The following values are all machine-learning estimates of the named functional's results, rather than calculations or measurements. Some random noise has been added.

Result for Zn on Si's site next to interstitial C in diamond cubic Si (Fd-3m), surrogate HSE06 level, binding energy E_b for neutral defects (energy cost of separating the pair): 1.65 eV.
Evaluating the Eb (positive = bound) for neutral pair from neutral constituents for the H_Ge–Sc_i complex in zinc-blende Si0.5Ge0.5 (F-43m, an ordered alloy) with surrogate HSE06 gives 2.82 eV.
Using surrogate HSE06, we find that the E_bind for neutral defects (> 0 is attractive) for substitutional Pt on the Ge site complexed with substitutional W on the Ge site in zinc-blende SiGe (alloy with ordered site occupancy) is about 0.4 eV.
For the binding energy Eb (neutral defects, positive = bound) of a complex of Ga incorporated on the Ge sublattice and O incorporated on the Si sublattice in zincblende Si0.5Ge0.5 (F-43m, ordered alloy phase), surrogate HSE06 yields about 1.6 eV.
Using surrogate HSE06, we find that the total association energy (energy released when the vacancy and all dopants come together, all species neutral) for a dopant-vacancy complex of composition Si2SV in α-Ge is 2.2 eV.
Q: What is the surrogate HSE06 binding energy (positive if they attract) (between neutral defects) for the Li-Be pair (Li(Si)–Be(Si)) in Si-I? A: 1.6 eV.
Our surrogate HSE06 estimate of the binding energy (positive = bound) for neutral pair from neutral constituents for the Cd_Si–Na_Si complex in Si-I is 1.6 eV.
Turning to Al on Si's site next to interstitial Li in zinc-blende SiGe (F-43m, an ordered alloy), the surrogate HSE06 binding energy (positive if they attract) (between neutral defects) amounts to 1.4 eV.
Turning to Ti_{i}–Zn_{i} in elemental silicon-I, the surrogate HSE06 binding energy for neutral pair from neutral constituents (positive means attraction) amounts to 1.2 eV.
Surrogate HSE06 capture energy (drop in energy on adding one neutral interstitial to the neutral cluster) for a vacancy with three Mg on neighbouring lattice sites in diamond cubic Si with the Na interstitial attached: about 1.67 eV.
